Surrogate-model predictions

## 3C-SiC, F_Si–V_Si pair, q = -1
estimated HSE06 results
activation energy for migration: 6.13 eV

## Si2N2O, Nb in interstitial configuration in charge state +1, orthorhombic
surrogate r2SCAN results
migration barrier: 0.88 eV

## ZrO2 (space group P21/c), Mn atom at an interstitial site [+1], monoclinic
estimated r2SCAN results
energy barrier for diffusion (excluding formation): 2.86 eV

## MgO, 0 state of Sn in interstitial configuration, rock-salt
estimated r2SCAN results
migration barrier: 0.65 eV

## CdTe (space group F-43m), -2 state of Si_Cd with a neighbouring V_Cd, zinc-blende
surrogate r2SCAN results
migration enthalpy: 1.65 eV

## rutile TiO2, diffusing F interstitials with charge +1
surrogate r2SCAN results
migration barrier: 1.5 eV

## BeO (space group P63mc), vacancy-assisted La on Be sites (with V_Be) with charge -1, wurtzite
estimated r2SCAN results
diffusion barrier: 2.63 eV

## HfO2 (space group Pca21), Au(i) in charge state +1, polar orthorhombic
ML-predicted r2SCAN results
kinetic barrier to long-range diffusion: 1.25 eV